YS on Si(111) by ML-r²SCAN → specific interfacial energy 0.53 J m-2
TiFe/GaAs (001) interface by ML-r²SCAN → specific interfacial energy 0.85 J m-2